Estimated by a model fitted to DFT

Within ML-predicted HSE06, the C_i defect directly beside substitutional Ba on the Hf site in monoclinic HfO2 [P21/c] is found to have a binding energy (positive if they attract) (Ba_Hf(-2) + C_i(+2) → Ba_Hf–C_i(0)) of 1.95 eV.
Within surrogate HSE06, Zn_int with charge 0 in SiC (3C) is found to have a hopping barrier for long-range diffusion of 1.6 eV.
Within surrogate HSE06, substitutional La on the Zr site and the Fe_Zr substitutional defect side by side in HfZrO4 [Pc] (an ordered alloy) is found to have a complex binding energy, Fe_Zr(-1) + La_Zr(-1) → Fe_Zr–La_Zr(-2) of 0.04 eV.
The Hf_Zr-Se_O pair in monoclinic ZrO2 [P21/c] was studied in ML-HSE06 (remark: shallow levels aren't counted), where its ε(+2/0) above the valence band maximum equals 1.7 eV.
Within ML-HSE06, Si on P's site next to interstitial O in zinc-blende InP [F-43m] is found to have a binding energy (positive if they attract) (Si_P(-1) + O_i(0) → Si_P–O_i(-1)) of 0.22 eV.
Within ML-predicted HSE06, the Ca_Sn-Nb_Sn pair in rutile SnO2 [P42/mnm] is found to have a Fermi-level-dependent binding energy at mid-gap of 1.37 eV.
The Cd_Si-H_i pair in β-Si3N4 was studied in ML-predicted HSE06 (remark: shallow levels aren't counted), where its position of the +1/0 level above the VBM equals 0.09 eV.
Ti_i [+2] in zinc-blende ZnSe was studied in ML-r2SCAN, where its diffusion barrier equals 1.21 eV.
Ag substituting for Si paired with F replacing a Si atom in diamond cubic Si [Fd-3m] was studied in estimated HSE06, where its binding energy for all-neutral constituents equals 2.83 eV.
Within ML-estimated HSE06, Sn at a site normally held by Mo next to one B atom in place of a host Mo atom in 2H-MoS2 (remark: shallow levels aren't counted) is found to have a thermodynamic charge transition level (-2/-3) from the valence band of 1.1 eV.
A nearest-neighbor pair of a Co_i interstitial and C at a Ga site in wurtzite GaN was studied in estimated HSE06 (remark: shallow levels aren't counted), where its thermodynamic +2/+1 level above the valence band equals 2.69 eV.
Fe migration by the vacancy mechanism in In2O3 [Ia-3] (bixbyite, on In's site, paired with a vacancy of In, charge +2) was studied in ML-predicted r2SCAN, where its migration energy equals 2.69 eV.
A single C atom replacing Al and the Li interstitial side by side in α-Al2O3 was studied in surrogate HSE06 (remark: shallow levels aren't counted), where its ε(+2/0) referenced to the valence band edge equals 4.32 eV.
Au substituting for C adjacent to B substituting for C in C [Fd-3m] was studied in ML-predicted HSE06 (remark: shallow levels aren't counted), where its -2/-3 ionization level above the VBM equals 5.2 eV.
The interstitial B atom carrying total charge +3 in GeO2 [P3121] (α-quartz) was studied in surrogate r2SCAN, where its activation energy for migration equals 0.82 eV.
Within ML-predicted HSE06, interstitial Co next to interstitial N in zinc-blende GaAs [F-43m] is found to have a reaction energy gain for Co_i(+1) + N_i(0) → Co_i–N_i(+1) of 0.48 eV.
Within estimated HSE06, a complex of P substituting for Ga and a Sn_In substitution in crystalline InGaZnO4, with Ga and Zn ordered in rows is found to have a complex binding energy, P_Ga(0) + Sn_In(+1) → P_Ga–Sn_In(+1) of 0.01 eV.
Within ML-estimated HSE06, the first-neighbour pair formed by Hf substituting for Ga and Re substituting for Ga in β-Ga2O3 [C2/m] is found to have a neutral complex dissociation energy of 0.14 eV.
The 1NN complex of Hf at a site normally held by Zr with Re occupying one Zr site in zircon, ZrSiO4 was studied in surrogate HSE06 (remark: shallow levels aren't counted), where its transition level below conduction band (+1/0) equals 2.5 eV.
Within surrogate HSE06, a nearest-neighbor pair of the N vacancy and N substituting for Si in orthorhombic Si2N2O (remark: shallow levels aren't counted) is found to have a transition level above valence band (+1/0) of 1.91 eV.
The Hf_Zn-Re_Zn complex in wurtzite ZnO was studied in ML-predicted HSE06, where its binding energy for all-neutral constituents equals -0.34 eV.
Within surrogate HSE06, the nearest-neighbour configuration of a single Be atom replacing Al and Re substituting for Al in wurtzite AlN [P63mc] (remark: shallow levels aren't counted) is found to have a +1/0 level, VBM-referenced of 2.68 eV.
Within surrogate HSE06, the La_B–V_B complex in the -3 charge state in cubic BN is found to have an energy barrier for diffusion (excluding formation) of 3.96 eV.
Vanadium interstitial migration in bixbyite Y$_{2}$O$_{3}$ (net charge +5) was studied in ML-estimated HSE06 hybrid DFT, where its migration barrier equals 1.91 eV.
Interstitially diffusing Si in charge state -2 in Ge [Fd-3m] (diamond-cubic) was studied in estimated r2SCAN, where its energy barrier for diffusion (excluding formation) equals 0.75 eV.
Si on Ti's site next to a vacancy of Ti in rutile TiO2 was studied in surrogate HSE06, where its pair binding energy (Si_Ti(0) + v_Ti(0) → Si_Ti–v_Ti(0)) equals 0.31 eV.
Within ML-predicted r2SCAN, diffusing Sn interstitials, q = 0 in Cu2O (cuprite) is found to have a rate-limiting migration barrier of 0.53 eV.
Within ML-predicted HSE06, the Na-on-Mg substitution adjacent to substitutional Be on the Mg site in rock-salt MgO is found to have a stabilization energy of the pair in Be_Mg(+1) + Na_Mg(0) → Be_Mg–Na_Mg(+1) of 0.68 eV.
The Zr_Zn-Li_i complex in zinc-blende ZnS was studied in ML-estimated HSE06 (remark: shallow levels aren't counted), where its +1/0 ionization level above the VBM equals 3.11 eV.
The nearest-neighbour configuration of the V_Si defect and Sn occupying one Si site in alpha-quartz SiO2 was studied in ML-HSE06 (remark: shallow levels aren't counted), where its transition level above valence band (0/-1) equals 3.19 eV.
A vacancy on the W sublattice next to Mn at an interstitial site in bulk 2H-WSe2 was studied in ML-estimated HSE06 (remark: shallow levels aren't counted), where its energy of the -1/-2 transition above the valence band top equals 1.43 eV.